Machine-learning estimates for known or invented materials

| Crystal | Symmetry | System | Method | Remark | Result |
|---|---|---|---|---|---|
| SnMoS₄ | No. 187 | interstitial Li | ML-HSE06 | further charges may be stable | (0/+1) level relative to the valence band maximum 0.98 eV |
| V₂FePd | No. 123 | - | ML-r²SCAN | - | unscreened plasma frequency 4.25 eV |